Machine-learning estimates, not calculations

P6/mmm ZrB$_{2}$(10$\bar{1}$1) on a P$\bar{3}$m1 SrMg$_{2}$N$_{2}$(0001) substrate
functional: ML-predicted r2SCAN+rVV10
remark: this method failed a lab check: work of separation
work of separation W$_{sep}$: 1.4 J/m2